{"formula": "Sc5MoO5", "sg": "C2/m, monoclinic", "xc": "ML-r²SCAN", "ε″ (interband, 0.5 eV)": 12.7}
{"formula": "Zr10SnSb3As3", "sg": "P63/mcm", "xc": "ML-r²SCAN", "ε″ (interband, 0.5 eV)": 67}
{"formula": "BaPdCuSr2", "sg": "C2/m, monoclinic", "xc": "ML-r²SCAN", "ε″ (interband, 0.5 eV)": 51}
{"formula": "Y2Cu3CoGa4", "sg": "P-4m2, tetragonal", "xc": "ML-r²SCAN", "ε″ (interband, 0.5 eV)": 79}
{"formula": "Sr10Co4PdPt", "sg": "Cm, monoclinic", "xc": "ML-r²SCAN", "ε″ (interband, 0.5 eV)": 38.8}
{"formula": "CaCoMg3", "sg": "Pm-3m", "xc": "ML-r²SCAN", "ε″ (interband, 0.5 eV)": 31.1}
{"formula": "La2Pd3SnCu4", "sg": "P-3m1", "xc": "ML-r²SCAN", "ε″ (interband, 0.5 eV)": 76}
{"formula": "Zr2Cu4ZnAl3", "sg": "P-4m2, tetragonal", "xc": "ML-r²SCAN", "ε″ (interband, 0.5 eV)": 71}
{"formula": "YIrSi", "sg": "Pnma", "xc": "ML-r²SCAN", "ε″ (interband, 0.5 eV)": 28.7}
{"formula": "Pt8Co2Sn", "sg": "C2/m, monoclinic", "xc": "ML-r²SCAN", "ε″ (interband, 0.5 eV)": 105}
{"formula": "Re5V4Fe", "sg": "C2/m, monoclinic", "xc": "ML-r²SCAN", "ε″ (interband, 0.5 eV)": 87}
{"formula": "Zr2Ta3Be", "sg": "P63/mmc, hexagonal", "xc": "ML-r²SCAN", "ε″ (interband, 0.5 eV)": 98}
{"formula": "Y2NiCoSi2", "sg": "P4/mmm, tetragonal", "xc": "ML-r²SCAN", "ε″ (interband, 0.5 eV)": 45.5}
{"formula": "Ti5Zn4Ru", "sg": "P4/mmm, tetragonal", "xc": "ML-r²SCAN", "ε″ (interband, 0.5 eV)": 49}
{"formula": "Zr6KSn2", "sg": "P-62m, hexagonal", "xc": "ML-r²SCAN", "ε″ (interband, 0.5 eV)": 49}
{"formula": "V6NC4", "sg": "Cmcm, orthorhombic", "xc": "ML-r²SCAN", "ε″ (interband, 0.5 eV)": 90}
{"formula": "Zr2TiSe2", "sg": "I4/mmm, tetragonal", "xc": "ML-r2SCAN+rVV10", "ε″ (interband, 0.5 eV)": 27.5}
{"formula": "PdInGa", "sg": "F-43m, cubic", "xc": "ML-r²SCAN", "ε″ (interband, 0.5 eV)": 38.3}
{"formula": "Sc4Mn5Zn5InFe", "sg": "P21/m, monoclinic", "xc": "ML-r²SCAN", "ε″ (interband, 0.5 eV)": 75}
{"formula": "Y3Ir4Si4", "sg": "Immm, orthorhombic", "xc": "ML-r²SCAN", "ε″ (interband, 0.5 eV)": 49}
{"formula": "Sr5InGa5", "sg": "P-6m2", "xc": "ML-r²SCAN", "ε″ (interband, 0.5 eV)": 42.5}
{"formula": "Nb5Mo4Te", "sg": "P4/mmm, tetragonal", "xc": "ML-r²SCAN", "ε″ (interband, 0.5 eV)": 85}
{"formula": "YScP2", "sg": "R-3m", "xc": "ML-r²SCAN", "ε″ (interband, 0.5 eV)": 0.64}
{"formula": "MgPdZn4", "sg": "Cmcm", "xc": "ML-r²SCAN", "ε″ (interband, 0.5 eV)": 112}